Formula  Symmetry  Case  Method  Remark  Result
R-3m Bi2GeTe4(0001) on P42/mnm SnO2(100), fit 2  -  -  ML-r²SCAN+rVV10 with HSE06 band edges  -  valence band discontinuity ΔE_v (positive if higher in Bi2GeTe4) 3.3 eV
monoclinic Ta11AuGa24  No. 5  (1 1 1) face  ML-r2SCAN  -  surface energy per unit area 1.5 J/m2
monoclinic Bi3Sb2Se2S3Cl5  No. 15  -  ML-HSE06  -  optical permittivity ε_opt 7.2
orthorhombic CsAuS  No. 62  -  ML-r²SCAN+rVV10  -  shear modulus 6 GPa
tetragonal ScVO4 (scandium orthovanadate)  No. 88  Cl atom occupying an O lattice site (Cl(O)), under the most favorable growth conditions for the defect  ML-r²SCAN with HSE06 band edges  further charges may be stable  ΔH_f (E_F = E_VBM + E_g/2) 1.4 eV
RuP2(001) [Pnnm]/PbTiO3(100) [P4mm] junction  -  -  ML-r²SCAN+rVV10  this method failed a lab check  interfacial work of separation 1.6 J/m2
monolayer arsenene on ZrSiS  -  -  ML-r²SCAN+rVV10  -  work of adhesion W_adh for rigid separation 0.3 J/m2
1L GaSe/Au(110)  -  -  ML-r²SCAN+rVV10 with HSE06 band edges  this method failed a lab check  n-type barrier height 0.8 eV
monoclinic ZnXe7I8F56  No. 12  -  ML-r²SCAN+rVV10  -  effective mass of a hole (m*_h) 12 m0
1L SnSe2/In(101)  -  -  ML-r²SCAN+rVV10 with HSE06 band edges  this method failed a lab check  n-type barrier height 0.0 eV
Bi2OS2(001) [P4/nmm]/YPO4(100) [I41/amd] junction  -  -  ML-r²SCAN+rVV10  this method failed a lab check  interfacial work of separation 0.5 J/m2
orthorhombic RuSb  No. 62  neutral Sb vacancy (V(Sb)), μ_Sb at the Sb-rich limit  ML-r2SCAN  -  energy of formation 3.3 eV
P-3m1 PtS2(0001) on P63/mmc WSe2(0001)  -  -  ML-r²SCAN+rVV10 with HSE06 band edges  -  valence band discontinuity ΔE_v (positive if higher in PtS2) -0.6 eV
SbPSe2S2  P212121  F on S's site  ML-HSE06  further charges may be stable  (+1/0) charge transition level above the VBM 1.3 eV
tetragonal ZrFe3Mo2  No. 123  -  ML-r2SCAN  -  plasma energy 3.6 eV
monoclinic O10H10CdCl2B2  No. 14  -  ML-r²SCAN+rVV10  -  K_0 33 GPa
tetragonal Ca2TiIr5Si2  No. 127  (1 0 1) face  ML-r2SCAN  -  surface energy per unit area 1.8 J/m2
monoclinic BaGaRh  No. 12  (0 0 1) face  ML-r2SCAN  -  surface energy per unit area 0.4 J/m2
triclinic Dy5Mo(BO3)6  No. 2  for T = 300 K  ML-r2SCAN  -  lattice thermal conductivity κ_pure of isotopically pure material 4 W/(m·K)
ZnNiGa4O8  F-43m  -  ML-r²SCAN+U and HSE06  -  optical permittivity ε_opt 3.7
monoclinic Cu2CdSnTe3S  No. 8  -  ML-r²SCAN+rVV10  without LO-TO splitting  highest phonon wavenumber at q = 0 (without LO–TO splitting) 292 cm^-1
amorphous SiO2/HfO2 interface with 10.9×10¹⁴ tantalum atoms per cm² added as an oxide layer  -  -  ML-r2SCAN  a learned potential made the glass; this method failed a lab check; the HfO2 is largely crystalline  ΔVt -0.22 V
hexagonal Ag (metallic silver)  No. 194  dilute Sb dopant  ML-r2SCAN  -  solution energy referenced to the solute's elemental chemical potential 0.2 eV
β-Al1.25In0.5Ga0.25O3/β-AlIn0.25Ga0.75O3 on β-Al1.25Ga0.75O3(001)  -  -  an ML model of a dielectric-dependent hybrid + spin-orbit coupling  this method failed a lab check  conduction band discontinuity ΔE_c (positive if higher in β-AlIn0.25Ga0.75O3) 0.2 eV
orthorhombic La4Au2O9  No. 60  -  ML-HSE06  -  optical permittivity ε_opt 4.5
Ga0.82B0.18O1.39N0.07 glass  -  -  ML-r²SCAN with HSE06's shift  a learned potential made the glass; this method failed a lab check  predicted Tauc gap 3.7 eV
orthorhombic WTiRh  No. 74  -  ML-r2SCAN  -  K_0 242 GPa
tetragonal MgCoRh2  No. 123  (1 0 2) face  ML-r2SCAN  -  work function 4.5 eV
Si32Sb6S62 glass (at.%)  -  -  ML-HSE06  a learned potential made the glass  predicted E_g excluding tail states 3.3 eV
Y6NiGe2  P-62m  -  ML-r2SCAN  -  E_f -0.6 eV per atom
monolayer ZrNCl on AuIn2(111)  -  -  ML-r²SCAN+rVV10  -  work of adhesion W_adh for rigid separation 0.3 J/m2
VH2 on H-terminated diamond(111)  -  -  ML-r²SCAN with HSE06 band edges  this method failed a lab check  n-type barrier height 4.8 eV